Estimates for ideal, clean interfaces

Cmce CoGe2(110) on Fm-3m Al(110) by ML-r2SCAN+rVV10 → work of separation 2.91 J/m²
P-3m1 NiTe₂(0001)/F-43m GaN(110) interface by ML-r2SCAN+rVV10 (remark: this method failed a lab check: work of separation) → work of separation 0.59 J/m²
P4₂/nmc ZrO₂(100)/R-3c Ga₂O₃(01-12) interface by ML-r2SCAN+rVV10 → work of separation 2 J/m²
C2/m NbAs₂(001)/C2/c Y₂GeO₅(20-1) interface by ML-r2SCAN+rVV10 (remark: this method failed a lab check: work of separation) → work of separation 1.36 J/m²
R-3m BaNiF₆(11-20)/P6₃mc BeO(11-20) interface by ML-r2SCAN+rVV10 → work of separation 0.54 J/m²
Zn(0001)/Al-terminated Ti₂AlN(0001) (211 MAX structure) interface by ML-r2SCAN+rVV10 (remark: this method has passed no lab check, and failed one on pairs that react) → work of separation 1.56 J/m²
Fm-3m Ag(111)/F-43m InAs(111)A interface by ML-r2SCAN+rVV10 (remark: this method failed a lab check: work of separation) → work of separation 1.09 J/m²
Pnma Co2Si(100) on Pm-3m Ni3Si(110) by ML-r2SCAN+rVV10 → work of separation 5.42 J/m²
Pnma HfSi(210)/P2/c InNbO₄(010) interface by ML-r2SCAN+rVV10 (remark: this method failed a lab check: work of separation) → work of separation 1.79 J/m²
I4/mcm Nb₅Si₃(101)/I4₁/amd TiO₂(101) interface by ML-r2SCAN+rVV10 (remark: this method failed a lab check: work of separation) → work of separation 2.27 J/m²
R-3m PtCoO₂(01-12)/Fddd SrN₆(001) interface by ML-r2SCAN+rVV10 (remark: this method failed a lab check: work of separation) → work of separation 0.76 J/m²
Cmcm V₂B₃(111)/Pm-3m PaIr₃(100) interface by ML-r2SCAN+rVV10 → work of separation 4.31 J/m²
R3m NiS(10-11)/P6/mmm LaGa₂(0001) interface by ML-r2SCAN+rVV10 → work of separation 3.24 J/m²
P-62m Pt2Ge(10-10) on I41/amd TiO2(101) by ML-r2SCAN+rVV10 (remark: this method failed a lab check: work of separation) → work of separation 0.73 J/m²
P-43m Cu₃VSe₄(100)/R-3c LaAlO₃(01-12) interface by ML-r2SCAN+rVV10 → work of separation 1.04 J/m²
P63/mmc Lu(10-11) on Fm-3m YH2(111) by ML-r2SCAN+rVV10 → work of separation 1.94 J/m²
Pnma PtSi(101)/Fm-3m ZrC(100) interface by ML-r2SCAN+rVV10 → work of separation 2.63 J/m²
Fm-3m NdSe(100)/P-3m1 MgAl₂C₂(0001) interface by ML-r2SCAN+rVV10 (remark: this method failed a lab check: work of separation) → work of separation 1.01 J/m²
Pnma Pd3B(001) on P63/mmc Ti(0001) by ML-r2SCAN+rVV10 → work of separation 4.51 J/m²
RuAl(110)/Ga₂O₃(010) (β-gallia structure) interface by ML-r2SCAN+rVV10 (remark: this method failed a lab check: a work of adhesion's change between two substrates) → work of separation 2.39 J/m²
Ru(0001)/BeO(10−10) (wurtzite structure) interface by ML-r2SCAN+rVV10 (remark: this method failed a lab check: a work of adhesion's change between two substrates) → work of separation 0.9 J/m²
P6₃/mmc MoS₂(0001)/P6₃mc PbI₂(0001) interface by ML-r2SCAN+rVV10 → work of separation 0.22 J/m²
P6₃/mmc Zr₂InN(0001)/R-3 MnTiO₃(0001) interface by ML-r2SCAN+rVV10 (remark: this method failed a lab check: work of separation) → work of separation 2.86 J/m²
Cmcm DyCl3(001) on P-421m BaS3(100) by ML-r2SCAN+rVV10 → work of separation 0.3 J/m²